{"formula": "Ba2Zr2ZnCN6", "sg": "Cmcm", "case": "N on Ba's site", "xc": "ML-DD-RSH-CAM", "remark": "further charges may be stable", "E(+1/0) - E_VBM [eV]": 0.76}
{"formula": "film of crystalline Ta3Ni on a-SiO2", "xc": "ML-r²SCAN", "remark": "a learned potential made the glass", "work of adhesion W_ad for rigid separation [J/m2]": 2.48}
{"formula": "SiO2/HfO2 (amorphous, oxide dipole layer with Dy/Ta = 50/50)", "xc": "ML-r²SCAN", "remark": "a learned potential made the glass; this method failed a lab check; the HfO2 is largely crystalline", "V_th shift [V]": -0.175}
{"formula": "WSnTiO7", "sg": "P21, #4", "xc": "ML-r2SCAN+rVV10", "predicted band-gap energy [eV]": 2.39}